Properties predicted by machine learning

We ran ML-hybrid DFT (HSE06) on BiP$_3$O$_9$ (Cc) and found that its heat of formation is -2.07 eV/atom.